Machine-learning estimates, not calculations

| crystal | case | method | remark | -1/-3 level relative to the VBM [eV] |
|---|---|---|---|---|
| monoclinic HfO2 | Ca_Hf-P_O complex | ML-estimated HSE06 | shallow levels aren't counted | 3.21 |